Task: estimate the ML-r2SCAN+rVV10, against HSE06's band edges result for Cu on Mg's site in Cs4Mg3Cd3Te8 (I222).
Answer: distance of the deepest charge transition level from the closer band edge 1.15 eV

Q: What does ML-r2SCAN meta-GGA give for hexagonal RaSrNi$_2$I$_2$O$_{12}$ (No. 187)?
A: The maximum longitudinal piezoelectric voltage coefficient g$_{33}$* is 36 mV m/N.

Q: What does ML-r2SCAN meta-GGA give for Mg4Al2InNi (Immm)?
A: The imaginary part of the dielectric constant due to interband transitions at 2 eV is 29.7.

Q: What does ML-r2SCAN shifted to the HSE06 gap give for Rb3CeDy3O8 (R-3m)?
A: The refractive index for 589 nm light polarised parallel to the c-axis is 1.76.

Q: What does ML-r2SCAN+rVV10 give for In7Br9 (Pa-3)?
A: The estimated lowest direct bandgap including spin-orbit interaction is 1.87 eV.

Task: estimate the ML-r2SCAN meta-GGA result for MnAg5Zn4 (P4/mmm).
Answer: C$_{12}$ 102 GPa

Q: What does ML-r2SCAN meta-GGA give for trigonal ZnNiCo (No. 156)?
A: The CIE L* is 82.1.

Q: What does ML-HSE06 hybrid DFT give for monoclinic Ca$_7$TePt$_2$O$_{12}$ (No. 5)?
A: The clamped-ion polarisability is 37.3 Å³ per formula unit.

Q: What does ML-r2SCAN meta-GGA give for Pt₄Ni₂MnMg (P-3m1, trigonal)?
A: The absorption cross section per unit volume of a small sphere in water from 700 to 1350 nm is 4.09 μm²/μm³.

Task: estimate the ML-HSE06 + SOC result for In0.3125Al0.6875As0.75Sb0.25/CdS0.6875Te0.3125 on InP(001).
Answer: estimated band gap E$_g$ of In$_{0.3125}$Al$_{0.6875}$As$_{0.75}$Sb$_{0.25}$ 1.50 eV

Q: What does ML-r2SCAN meta-GGA give for a neutral vacancy on the Sr sublattice ($\mathrm{V_{Sr}}$) in orthorhombic strontium indium sulfide (No. 66) (strontium chemical potential at its upper limit)?
A: The ΔM$_{tot}$ is -0.01 μ_B.

Q: What does ML-r2SCAN meta-GGA give for rhombohedral BaBe$_3$CuGe$_9$ (No. 166)?
A: The ħω_p (intraband, unscreened) is 3.04 eV.

Q: What does ML-r2SCAN meta-GGA give for monoclinic BeCd$_3$Rh$_8$Se$_{16}$ (No. 5)?
A: The ionic dielectric constant ε$_{ion}$ is 1.89.

Task: estimate the ML-HSE06 hybrid DFT result for AgAlTiO4 (I-4).
Answer: refractive index 1.76

Q: What does ML-r2SCAN meta-GGA give for tetragonal ZrSn$_2$O$_6$ (No. 136)?
A: The estimated dE_g/d ln V is -9.14 eV.

Q: What does ML-r2SCAN meta-GGA give for rhombohedral Hf$_2$AuSi (No. 166)?
A: The ρλ is 14.4 ×10⁻¹⁶ Ω m².

Task: estimate the ML-r2SCAN meta-GGA result for triclinic ZnSi$_7$Ag$_4$Pd$_{28}$ (No. 2).
Answer: luminous transmittance T$_{lum}$ for a 10 nm thin film 27.0 %

Q: What does ML-r2SCAN+rVV10 give for AgMg(110) on CaMoO4(001) (scheelite structure) (remark: this method failed a lab check)?
A: The W$_{ad}$ (capped at 2γ_metal) is 0.79 J m-2.

Task: estimate the ML-r2SCAN meta-GGA result for orthorhombic YSnCu (No. 63).
Answer: density of electronic states at ε$_F$ 0.325 per eV per atom

Q: What does ML-r2SCAN meta-GGA give for Sc2In3Ge2 (C2/m)?
A: The lowest plasmon energy is 13.6 eV.

Task: estimate the ML-r2SCAN meta-GGA result for Sc4LaPSe2 (P2/m).
Answer: resistivity–mean free path product along the best axis 19.0 ×10⁻¹⁶ Ω m²

Q: What does ML-r2SCAN meta-GGA give for hexagonal Ba$_2$Eu$_3$Si$_7$ (No. 189)?
A: The atomic volume is 25.8 Å³ per atom.

Q: What does ML-r2SCAN+rVV10 give for B3Ga2AsTe6 (C2/m)?
A: The cohesive energy E$_c$ including the spin-orbit interaction is 3.44 eV atom⁻¹.

Task: estimate the ML-r2SCAN shifted to the HSE06 gap result for monoclinic YTlAsPS$_6$ (No. 4).
Answer: photon energy at which the direct absorption coefficient reaches 1 μm⁻¹ 3.03 eV

Q: What does ML-r2SCAN+U shifted to the HSE06 gap give for triclinic Pr$_2$CoGe$_3$PtO$_{12}$ (No. 2)?
A: The birefringence in the long-wavelength limit is 0.087.

Task: estimate the ML-r2SCAN meta-GGA result for tetragonal NiSb$_2$P (No. 113).
Answer: C$_{12}$ 58 GPa

Task: estimate the ML-r2SCAN meta-GGA result for VMg7 (R-3m).
Answer: reflectivity for light of wavelength 650 nm 71.6 %

Q: What does ML-r2SCAN meta-GGA give for orthorhombic Mg$_6$Fe$_2$CoC$_6$ (No. 62)?
A: The mass density is 3.50 g cm⁻³.

Task: estimate the ML-r2SCAN+rVV10 result for orthorhombic AuSi$_3$Y$_4$ (No. 38).
Answer: Debye temperature 362 K

Task: estimate the ML-r2SCAN meta-GGA result for orthorhombic Ba$_2$AgPd$_5$ (No. 63).
Answer: rms electron group velocity at E$_F$ 4.19 ×10⁵ m/s

Task: estimate the ML-r2SCAN meta-GGA result for trigonal K$_2$Rb$_4$Te$_3$Pb$_3$O$_{18}$ (No. 143).
Answer: estimated lowest direct bandgap including spin-orbit interaction 1.78 eV

Task: estimate the ML-r2SCAN meta-GGA result for triclinic Na$_2$MnPbCl$_3$F$_3$ (No. 1).
Answer: mass density 4.04 g cm⁻³